Estimates, from a fitted model

# ML-estimated energy of formation [eV/atom]; ML-estimated thermal conductivity [W/(cm K)]; ML-estimated Debye temperature [K]
Ca$_5$Ti$_2$Ge$_3$O$_{15}$ is -2.96, 0.0329, 650
MoGe is -0.20, 0.103, 480
OsPd is 0.12, 0.76, 370
Mg$_3$(AsO$_4$)$_2$ is -2.39, 0.0483, 520
Ba$_2$CrNi$_3$O$_7$ (Pmmm) is -2.06, 0.0243, 360
EuZn5P5O15 is -2.38, 0.0265, 410
DyH3 is -0.63, 0.065, 430
BaFe$_2$Te$_9$ is -0.41, 0.0081, 170
BaRbN is -0.35, 0.0140, 140
CuAu$_2$ is -0.05, 2.18, 200
KIr$_6$Pb$_2$Br$_{23}$ is -0.59, 0.0066, 120
LaCu is -0.15, 0.201, 170
Na$_{14}$Ge$_3$Tc$_2$O$_{20}$ is -1.91, 0.0213, 390
Zr$_2$MoPd$_2$W$_3$ is -0.23, 0.183, 290
K6Ba2CuO6 (P21/c) is -1.75, 0.0130, 270
Ti3Pd4 is -0.59, 0.076, 250
LiZnCl$_3$ is -1.69, 0.0120, 220
Li$_{16.42}$Si$_{3.94}$Ge$_{0.06}$ is -0.24, 0.0192, 500
ZrAu$_3$ is -0.55, 0.339, 220
Mg$_{17}$Tm$_2$ (R$\bar{3}$m) is -0.05, 0.334, 350
La$_{0.9}$Y$_{0.1}$F$_3$ is -4.43, 0.0272, 360
Ga$_2$SiO$_5$ is -2.61, 0.065, 600
AlI is -0.49, 0.0179, 170
YPt3Al9 (R32) is -0.78, 0.221, 410